Surrogate-model predictions (not simulated directly)

| Crystal | Symmetry | Method | ρ0 × λ [×10⁻¹⁶ Ω m²] |
|---|---|---|---|
| cubic TaFe2Ru | F-43m, No. 216 | ML-r²SCAN | 27.2 |
| trigonal GaRhPt2Zn2 | P-3m1, No. 164 | ML-r²SCAN | 13.8 |
| monoclinic Ni2PbGa | P21/m, No. 11 | ML-r²SCAN | 12.1 |
| Zr6ZnP4 | P-6m2 | ML-r²SCAN | 27.2 |
| TbCu4In8 | I4/mmm | ML-r²SCAN | 17.1 |
| Co2RhGa | F-43m | ML-r²SCAN | 8.6 |
| orthorhombic Fe18Ni12Pt10C5 | Pnnm, No. 58 | ML-r²SCAN | 20.7 |
| cubic InCr4Te8 | F-43m, No. 216 | ML-r²SCAN+rVV10 | 79 |
| Bi3Rh4P4 | Immm | ML-r²SCAN | 24.3 |
| orthorhombic Zr2Sc3AlZnGa4 | Cmcm, No. 63 | ML-r²SCAN | 23.3 |
| monoclinic La8CoPd2 | C2/m, No. 12 | ML-r²SCAN | 28.8 |
| orthorhombic La6Li5Sn | Cmmm, No. 65 | ML-r²SCAN | 27.9 |
| Nb4Cu3 | P1 | ML-r²SCAN | 13.7 |
| La2Sr2Ga | C2/m | ML-r²SCAN | 49.1 |
| YCo2Ga3 | P6/mmm | ML-r²SCAN | 32.3 |
| orthorhombic Pt2SnBi | Pmmn, No. 59 | ML-r²SCAN | 12.9 |
| trigonal Zr3Te2S4 | P-3m1, No. 164 | ML-r²SCAN+rVV10 | 162 |
| hexagonal SrPt3Ge2 | P6/mmm, No. 191 | ML-r²SCAN | 10.6 |
| cubic SrCaLaSc | Pm-3n, No. 223 | ML-r²SCAN | 34.6 |
| Sr9ZrIn3Ag2Pd2 | Pmm2 | ML-r²SCAN | 41.7 |
| orthorhombic Y2FeSn4 | Amm2, No. 38 | ML-r²SCAN | 30.6 |
| La2Pt3 | R-3m | ML-r²SCAN | 24.9 |
| orthorhombic Lu3Si | Pnma, No. 62 | ML-r²SCAN | 52.1 |
| monoclinic CrAs2 | C2/m, No. 12 | ML-r²SCAN+rVV10 | 28.9 |
| La4AsS3 | Cmmm | ML-r²SCAN | 17.4 |
| tetragonal Sb2Rh3Ir | P4/mmm, No. 123 | ML-r²SCAN | 15.7 |
| monoclinic Ba2Si2Mg | C2/c, No. 15 | ML-r²SCAN | 108 |
| tetragonal Ti2Cr3In4Ag16Ge8 | P4/mmm, No. 123 | ML-r²SCAN | 21.9 |
| Ni4ZnInO2 | P-6m2 | ML-r²SCAN | 16.7 |
| orthorhombic CaAg2Ge | Pmmn, No. 59 | ML-r²SCAN | 52.7 |
| tetragonal Ba2Zn3GaSn4 | P-4m2, No. 115 | ML-r²SCAN | 26.8 |
| monoclinic Hf3Al2In2 | C2/m, No. 12 | ML-r²SCAN | 21.2 |